A fitted model's guesses (not first-principles results)

We ran ML-r2SCAN+rVV10 with HSE06 band edges on As-site C (C_As) in calcium barium arsenide (Ca2BaAs2) in #36 (remark: further charges may be stable) and found that its transition level above valence band (0/-1) is 1.0 eV.
We ran ML-DFT-HSE06 on Ge-site Al (Al_Ge) in strontium orthogermanate in #227 (remark: further charges may be stable) and found that its transition level above valence band (0/-1) is 1.0 eV.
We ran ML-DFT-HSE06 on Hf-site B (B_Hf) in hafnium(IV) nitride in #159 (remark: further charges may be stable) and found that its transition level above valence band (0/-1) is 0.2 eV.
We ran ML-r2SCAN+rVV10 with HSE06 band edges on Se on O's site in Zn5Te4S14O in C2 (remark: further charges may be stable) and found that its transition level above valence band (0/-1) is 1.9 eV.
We ran ML-r2SCAN with HSE06 band edges on Sn on Si's site in Cu2MgSiSe3S in Cm (remark: further charges may be stable) and found that its transition level above valence band (0/-1) is 1.9 eV.
When Si-site Nb (Nb_Si) in GeSiSe4 in #41 is calculated with ML-DD-RSH-CAM (remark: further charges may be stable), the transition level above valence band (0/-1) is 2.1 eV.
We ran ML-DFT-HSE06 on a La interstitial (La_i) in La4B2O9 in #14 (remark: further charges may be stable) and found that its transition level above valence band (0/-1) is 5.3 eV.
We ran ML-r2SCAN+rVV10 with HSE06 band edges on a vacancy on the Te sublattice (V_Te) in germanium telluride in #62 (remark: further charges may be stable) and found that its transition level above valence band (0/-1) is 0.2 eV.
We ran ML-r2SCAN with HSE06 band edges on C on N's site in ScAlN2 in Pmc21 (remark: further charges may be stable) and found that its transition level above valence band (0/-1) is 1.6 eV.
We ran ML-PBE0 on Ti-site Ga (Ga_Ti) in titanium dioxide in #29 (remark: further charges may be stable) and found that its transition level above valence band (0/-1) is 0.7 eV.
When a N interstitial (N_i) in magnesium gallium tantalum nitride (Mg2GaTaN4) in #31 is calculated with ML-DFT-HSE06 (remark: further charges may be stable), the transition level above valence band (0/-1) is 2.6 eV.
We ran ML-DFT-HSE06 on Ga-site In (In_Ga) in gallium oxide in #12 (remark: further charges may be stable) and found that its transition level above valence band (0/-1) is 4.7 eV.
When P-site C (C_P) in CdInPSe in #160 is calculated with ML-DFT-HSE06 (remark: further charges may be stable), the transition level above valence band (0/-1) is 0.0 eV.
When Sn-site Co (Co_Sn) in Mg5SnGe2O11 in #4 is calculated with ML-DFT-HSE06 (remark: further charges may be stable), the transition level above valence band (0/-1) is 1.6 eV.
When Mg-site Li (Li_Mg) in magnesium cadmium sulfide (Mg3CdS4) in #31 is calculated with ML-DD-RSH-CAM (remark: further charges may be stable), the transition level above valence band (0/-1) is 1.4 eV.
When Mg on Y's site in Y3CuGeSe7 in P63 is calculated with ML-r2SCAN with HSE06 band edges (remark: further charges may be stable), the transition level above valence band (0/-1) is 0.4 eV.
We ran ML-r2SCAN+rVV10 with HSE06 band edges on a Te-on-Zn antisite (Te_Zn) in calcium zinc telluride (Ca3ZnTe4) in #215 (remark: further charges may be stable) and found that its transition level above valence band (0/-1) is 1.7 eV.
When Zn-site Co (Co_Zn) in BaZn2Si2O7 in #63 is calculated with ML-r2SCAN with HSE06 band edges (remark: further charges may be stable), the transition level above valence band (0/-1) is 5.1 eV.
We ran ML-r2SCAN+rVV10 with HSE06 band edges on Ca vacancy in CaMg2Bi2 in P-3m1 (remark: further charges may be stable) and found that its transition level above valence band (0/-1) is 0.0 eV.
We ran ML-DFT-HSE06 on S-site Cl (Cl_S) in yttrium silver gallium sulfide (YAg2GaS4) in #1 (remark: further charges may be stable) and found that its transition level above valence band (0/-1) is 1.8 eV.
When Mg-site Li (Li_Mg) in Hf3MgMn3Cd2Se12 in #74 is calculated with ML-DD-RSH-CAM (remark: further charges may be stable), the transition level above valence band (0/-1) is 0.1 eV.
When interstitial As in InAl3As4 in P-43m is calculated with ML-r2SCAN+rVV10 with HSE06 band edges (remark: further charges may be stable), the transition level above valence band (0/-1) is 1.2 eV.
We ran ML-r2SCAN with HSE06 band edges on a Te-on-La antisite (Te_La) in La2MgTeO6 in #14 (remark: further charges may be stable) and found that its transition level above valence band (0/-1) is 2.0 eV.
When Be-site Ni (Ni_Be) in ZnBeSi2N4 in #82 is calculated with ML-DFT-HSE06 (remark: further charges may be stable), the transition level above valence band (0/-1) is 3.7 eV.